Machine-learning estimates, not calculations

Q: What does estimated r2SCAN+rVV10 give for Fm-3m PbSe(100) on P42/mnm NiF2(100)?
A: The work of interfacial separation is 0.42 J m-2.

Task: estimate the estimated r2SCAN+rVV10 result for a SnO(001)/Cu2ZnGeSe4(001) junction.
Answer: work of interfacial separation 0.62 J m-2

Q: What does estimated r2SCAN+rVV10 give for an Ir3Si(001)/Sb2Se3(100) junction (remark: this method failed a lab check: work of separation)?
A: The work of interfacial separation is 2.3 J m-2.

Task: estimate the estimated r2SCAN+rVV10 result for P42/mnm RuO2(100) on P-3m1 CaMg2As2(0001) (remark: this method failed a lab check: work of separation).
Answer: work of interfacial separation 1.38 J m-2

Q: What does estimated r2SCAN+rVV10 give for a WC(10-10)/cubic SrZrO3(100) junction (remark: this method failed a lab check: work of separation)?
A: The work of interfacial separation is 1.16 J m-2.

Task: estimate the estimated r2SCAN+rVV10 result for an Al(110)/Dy(0001) junction.
Answer: work of interfacial separation 2.52 J m-2

Q: What does estimated r2SCAN+rVV10 give for Sc(0001) on Si-ended W5Si3(110) (W5Si3 structure) (remark: this method has passed no lab check, and failed one on pairs that react)?
A: The work of separation (WoS) is 3.55 J m-2.

Q: What does estimated r2SCAN+rVV10 give for Cmcm TiSi2(001) on P-3m1 Nd2O2Se(0001) (remark: this method failed a lab check: work of separation)?
A: The work of interfacial separation is 1.24 J m-2.

Task: estimate the estimated r2SCAN+rVV10 result for a TaGe2(10-11)/Ir3Si(110) junction.
Answer: work of interfacial separation 4.54 J m-2

Q: What does estimated r2SCAN+rVV10 give for a LaLuO3(100)/BaZrO3(110) junction?
A: The work of interfacial separation is 2.81 J m-2.

Task: estimate the estimated r2SCAN+rVV10 result for a Ti3Al(10-10)/MgB2(10-10) junction.
Answer: work of interfacial separation 5.34 J m-2

Task: estimate the estimated r2SCAN+rVV10 result for a Mo2N(001)/Ta(110) junction.
Answer: work of interfacial separation 4.6 J m-2